Estimates, from a fitted model

For each compound: ML-estimated ΔH_f [eV/atom]; ML-estimated Debye temperature θ_D [K]; ML-estimated tensile modulus [gigapascals]; ML-estimated average atomic volume [Å³]
I5W -0.15 103 19.0 37
Rh$_2$B -0.26 371 200 11.4
Fe$_{0.12}$Cr$_{1.88}$O$_3$ -2.3 675 273 9.7
Na$_3$AlN$_2$ -0.61 506 91 13.7
NaSb$_2$Cl$_{10}$F$_{17}$ -1.3 163 13.5 19.3
La$_{1.94}$Ce$_{0.06}$C$_{3.025}$ -0.34 340 111 17.1
Yb2Os2S7 -1.1 262 111 18.7
CaGe$_2$Ta -0.50 307 135 20
K2Rb4NaLa2Cl13 -2.4 182 21.4 33
GaAs3H6O12 -1.4 360 54 10.9
antimony nitride 0.20 305 102 16.9
Cu0.92Co2.0079Ni0.0621S4 -0.51 363 109 15.2
Rb$_3$PS$_3$ -1.2 170 19.7 31
Tb$_4$Lu$_3$NbO$_{13}$ -3.7 410 204 13.3
SbSeCl -0.56 165 29.1 27
Ca$_6$ZrIN$_5$ -1.4 410 114 18.4
RbS$_2$ -0.8 168 17.6 30
HfAl2.4Zn0.6 -0.44 421 188 16.9
DyMg$_4$Pd$_2$Cl$_{15}$ -1.8 224 31.9 24
ScPtNi$_2$ -0.64 359 213 13.7
NaRbSe -1.3 203 28.3 31
SrH$_6$SO$_7$ -1.6 347 36.5 10.1
ReH$_4$NS$_4$ -0.27 201 19.1 16.2
Ni5Ir3 0.01 405 316 12.2